Source of all values: a machine-learned model estimating the named method's output, not calculations or measurements. Some random noise has been added.

Next is phosphorus substituting for silicon adjacent to arsenic substituting for silicon in zinc-blende Si0.5Ge0.5 (ordered alloy structure), where ML-HSE06 puts the binding energy (positive if they attract) (between neutral defects) at 0.53 eV.
System: the vacancy-dopant cluster Zn2As2V in diamond cubic Si (remark: all defects neutral); functional: ML-HSE06; total binding energy: 6.88 eV.
With ML-HSE06, the pairing energy for neutral pair from neutral constituents (isolated defects minus complex) for the strontium–vacancy complex (Sr_Si–V_Si) in zinc blende SiGe (F-43m, No. 216, long-range-ordered alloy) is 3.0 eV.
As for a vacancy with three B on neighbouring lattice sites in diamond-cubic germanium (Fd-3m, No. 227) after capturing one tantalum atom in an interstitial position, the trap binding energy (last interstitial only, all species neutral, positive if trapped) with ML-HSE06 comes out at about 5.2 eV.
